Learned estimates of DFT results for possibly hypothetical materials

With ML-r2SCAN+U shifted to the HSE06 gap, we obtain for triclinic Fe₇Ge₅O₁₈ (space group P1) a birefringence in the long-wavelength limit of 0.047.